- Ca2AlTaO6 in R-3: ML-HSE06 estimated least direct gap 5.79 eV
- Co2Fe5Na5O12 in C2, #5: ML-r²SCAN+U estimated least direct gap 1.89 eV
- LaInAg2SnGeSe6 in P-1: ML-HSE06 estimated least direct gap 1.30 eV
- GeKP in P63mc, #186: ML-HSE06 estimated least direct gap 1.77 eV
- CeB4O6(OH)2Br in C2/c: ML-HSE06 estimated least direct gap 4.48 eV
- Ce2O40STa14W6 in P63/m, #176: ML-PBEsol estimated least direct gap 0.38 eV
- tetragonal PtS: ML-r²SCANh estimated least direct gap 1.64 eV
- Co3CrO6 in Cm: ML-r²SCAN+U estimated least direct gap 1.24 eV
- BrF3O4Y4 in P4mm, #99: ML-HSE06 estimated least direct gap 5.99 eV
- Be2Hg6MoO11 in P-1, #2: ML-HSE06 estimated least direct gap 2.77 eV
- As2FInRa2 in P212121, #19: ML-r²SCAN+rVV10 estimated least direct gap 1.14 eV
- IrGaS3 in C2: ML-HSE06 estimated least direct gap 2.32 eV